Estimated by a model fitted to DFT

ML-estimated r2SCAN+rVV10 gives P6/mmm YCo5(0001) on Fm-3m GeTe(110) (remark: this method failed a lab check: work of separation) an ideal work of separation (W_sep) of 2.3 J/m².